Estimated by a model fitted to DFT

surrogate HSE06 predicts that Te occupying one O site and Fe at a site normally held by Ga side by side in β-Ga2O3 (remark: shallow levels aren't counted) has a +2/+1 level relative to the VBM of 1.61 eV.
ML-HSE06 gives a nearest-neighbor pair of zinc replacing a gallium atom and tantalum at a zinc site in InGaZnO4 (space group P2/m) (an ordered alloy) a binding energy (positive if they attract) (Ta_Zn(+2) + Zn_Ga(-1) → Ta_Zn–Zn_Ga(+1)) of 0.79 eV.
ML-predicted HSE06 gives the Sn_Si-Ni_i pair in zinc-blende SiGe (space group F-43m) (an ordered alloy) a neutral complex dissociation energy of 0.05 eV.
ML-predicted HSE06 gives the Se_O substitutional defect immediately neighbouring In occupying one Zr site in HfZrO4 (space group Pc) (an ordered alloy) a binding energy of the pair in charge state +7 of 1.72 eV.
ML-predicted HSE06 predicts that the Ta_La-Co_i complex in rhombohedral LaAlO3 has a binding energy for all-neutral constituents of 1.1 eV.
estimated r2SCAN gives vacancy-assisted Nb on Al sites (with V_Al) in the -1 charge state in zinc-blende AlAs a kinetic barrier to long-range diffusion of 2.05 eV.
surrogate HSE06 predicts that interstitial F next to interstitial Fe in monoclinic HfO2 (remark: shallow levels aren't counted) has a transition level above valence band (0/-1) of 3.86 eV.
estimated HSE06 gives interstitial N as a nearest neighbour of a single Mg atom replacing In in bixbyite In2O3 (space group Ia-3) a binding energy (positive if they attract) (Mg_In(0) + N_i(+2) → Mg_In–N_i(+2)) of 1.74 eV.
estimated HSE06 gives lanthanum in place of one silicon atom next to an oxygen atom at an interstitial site in β-Si3N4 (remark: shallow levels aren't counted) a thermodynamic charge transition level (-1/-2) from the valence band of 3.35 eV.
surrogate HSE06 predicts that Mo substituting for Al paired with a Mo atom occupying an Al site in θ-Al2O3 has a binding energy (positive if they attract) (Mo_Al(+1) + Mo_Al(+1) → Mo_Al–Mo_Al(+2)) of -0.32 eV.
ML-estimated HSE06 predicts that Sn in place of one Si atom beside Be in place of one Si atom in α-quartz SiO2 (remark: shallow levels aren't counted) has a transition level below conduction band (0/-1) of 5.33 eV.
estimated HSE06 predicts that the C interstitial and the Sr_C substitutional defect on neighbouring sites in 4H-SiC has a pair binding energy (Sr_C(+2) + C_i(+1) → Sr_C–C_i(+3)) of 2.05 eV.
ML-r²SCAN predicts that vanadium migration by the interstitial mechanism in Y2O3 (space group Ia-3) (bixbyite, charge +3) has a migration barrier of 2 eV.
ML-predicted HSE06 gives Ta atom at an interstitial site in charge state +5 in BeO (space group P63mc) (wurtzite) a kinetic barrier to long-range diffusion of 3.46 eV.
ML-predicted HSE06 gives the +3 state of Fe_int in bixbyite Sc2O3 a rate-limiting migration barrier of 1.58 eV.
ML-HSE06 predicts that Ca on Zn's site next to a vacancy of Zn in zinc-blende ZnS has a binding energy of the complex formed via Ca_Zn(0) + v_Zn(0) → Ca_Zn–v_Zn(0) of 0.48 eV.
surrogate HSE06 predicts that Cu in place of one Ga atom paired with a Sc_Ga substitution in zinc-blende GaAs (space group F-43m) has a binding energy (positive if they attract) (Fermi level at mid-gap) of 0.03 eV.
estimated HSE06 predicts that interstitial I diffusion in Si2N2O (space group Cmc21) (orthorhombic, charge +3) has a hopping barrier for long-range diffusion of 1.31 eV.
surrogate HSE06 gives the Y_Mo-H_i pair in 2H-MoS2 (space group P63/mmc) (remark: shallow levels aren't counted) a E_C − ε(0/-1) of 1.19 eV.
ML-estimated HSE06 predicts that the O_P-V_P complex in zinc-blende InP (remark: shallow levels aren't counted) has a ε(+2/0) above the valence band maximum of 0.74 eV.
ML-predicted HSE06 predicts that the P-on-Ga substitution and one Be atom in an interstitial position side by side in wurtzite GaN (remark: shallow levels aren't counted) has a transition level above valence band (+4/+2) of 1.59 eV.
ML-predicted HSE06 gives the Ga_Te-La_Zn complex in ZnTe (space group F-43m) a defect-pair binding energy for Ga_Te(-1) + La_Zn(+1) → Ga_Te–La_Zn(0) of 0.74 eV.
estimated HSE06 gives Ge substituting for Si directly beside Ge occupying one Zr site in zircon, ZrSiO4 a pair binding energy at total charge -2 of 0.22 eV.
surrogate r2SCAN gives substitutional Cr on the N sublattice diffusing with a N vacancy in rock-salt TiN a rate-limiting migration barrier of 3.76 eV.
estimated HSE06 predicts that substitutional Cu on the Ge site as a nearest neighbour of the Sr-on-Ge substitution in argutite (GeO2) has a binding energy evaluated at the conduction band's bottom of -1.79 eV.
estimated r2SCAN predicts that the Cu interstitial, q = 0 in HfSiO4 (zircon-type) has an energy barrier for diffusion (excluding formation) of 0.16 eV.
surrogate HSE06 predicts that the N_Ge-Pd_Ge complex in diamond-cubic Ge has a complex binding energy with E_F at the valence band's top of 1.07 eV.
ML-estimated HSE06 predicts that the interstitial La atom in charge state +1 in zinc-blende BAs has a rate-limiting migration barrier of 2.12 eV.
ML-HSE06 gives Cl on O's site next to Se on O's site in anatase TiO2 (space group I41/amd) (remark: shallow levels aren't counted) a E(+3/+1) − E_VBM of 1.91 eV.
estimated HSE06 predicts that the N_F–V_F complex [-1] in YF3 (orthorhombic) has a migration barrier of 0.87 eV.
surrogate r2SCAN predicts that the Ag_N–V_N complex in TaN (WC-type) has a rate-limiting migration barrier of 4.85 eV.
ML-HSE06 predicts that phosphorus at a silicon site next to a chromium interstitial in diamond cubic Si (space group Fd-3m) has a binding energy associated with P_Si(+1) + Cr_i(+1) → P_Si–Cr_i(+2) of -0.44 eV.